formula & functional & remark & formation energy [eV atom⁻¹] \\
\hline
amorphous Si69K23B8 oxide & ML-r2SCAN+rVV10 & a learned potential made the glass & -2.84 \\